Estimates, from a fitted model

For each compound: ML-estimated band gap [electronvolts]; ML-estimated room-temperature thermal conductivity [W/(m K)]; ML-estimated formation enthalpy [eV/atom]; ML-estimated mean atomic volume [Å³ per atom]
ZrBi12O20 | 3.1 1.1 -1.47 16.13
BiS₁₁Ta₂Tl₃ | 1.4 0.62 -0.60 25.5
In₀.₃Al₀.₇As | 2.0 9 -0.50 24.0
Cd₀.₀₆Zn₀.₉₄Te | 2.2 6.0 -0.59 28.4
AgBiSe₀.₂S₁.₈ | 0.9 0.30 -0.27 23.1
Ta0.03Nb2.97CuO8 | 1.5 2.2 -2.56 11.41
NaN₀.₉₈O₀.₀₂H₂ | 3.8 4.1 -0.34 11.60
Rb₂La₂Sb₂S₉ | 2.3 0.8 -1.28 27.8
InAg(CrO₄)₂ | 1.8 1.8 -1.52 13.63
Gd₂S₅Si | 2.9 1.4 -1.81 21.4
IF₃ | 3.1 1.1 -1.33 17.30
Mg₀.₀₃Zn₀.₉₇H₆Br₂N₂ | 5.0 1.4 -0.65 13.31
Ba3Ho2(TaS4)4 | 1.5 0.69 -1.71 23.5
ZnGaO(LaO₃) | 4.2 3.7 -2.70 13.21
MgSn₂Se₄S | 1.5 1.0 -0.67 25.4
BaCd₅Sb₄ | 0.09 0.9 -0.35 29.5